Output of a DFT surrogate for possibly hypothetical materials (not simulated directly).

ML-r²SCAN predicts that K2GeSeO6 (R3) has an Eg (r2SCAN, no SOC) of 3.29 eV.
ML-r²SCAN gives Mg2Sc13Ti2NiPd2 (C2/m) an absorption cross section per unit volume of a small sphere in water from 700 to 1350 nm of 5.43 μm²/μm³.
ML-r²SCAN gives ZnRuUO6 (P4_2nm) a predicted Eg (with SOC) of 0.43 eV.
ML-r²SCAN predicts that Y3Si2 (P4/mbm) has a N(EF) of 0.644 per eV per atom.
ML-r²SCAN gives La2HfAl4O11 (Pbca) a phonon band center of 412 cm⁻¹.
ML-r²SCAN gives Sc4FeSe2S4O (Cm) a ΘD from the first moment of the phonon DOS of 418 K.
ML-r²SCAN gives BaSr3Sb2 (P4mm) a bulk modulus B of 26 GPa.
ML-r²SCAN predicts that Zn3(LuO3)(PO4) (Cm) (calculated at 300 K) has a median phonon group velocity (heat-carrying modes) of 2.34 km s⁻¹.
ML-r²SCAN with spin–orbit coupling gives Sr15Al2In5Ga3O30 (R-3c) a r2SCAN band gap with spin-orbit coupling of 3.02 eV.
ML-r²SCAN+rVV10 gives Ag2CuTaTe4 (P-42m) a predicted Eg^dir (with SOC) of 1.70 eV.
ML-r²SCAN gives Mg3MnCuSe7O (P-3) a magnon band width of 44 meV.
ML-r²SCAN+rVV10 gives Pnma Co2Si(101) on P63/mmc La(0001), fit 2 a closest atomic contact across the interface of 2.56 Å.
ML-r²SCAN gives Pd3Bi2Ta2 (C2/m) a cohesive energy with SOC of 4.57 eV per atom.
ML-r²SCAN+rVV10 predicts that Zr2PTe (P2_1/c) has a predicted Eg (with SOC) of 0.00 eV.
ML-r²SCAN with HSE06 band edges gives the InAlAs2(001)/TaPt3 interface (remark: this method failed a lab check) an EF − Ev at the interface of 0.72 eV.
ML-r²SCAN predicts that Sr2CuAl2 (Immm) has a solar energy absorption of an opaque layer of 41.7 %.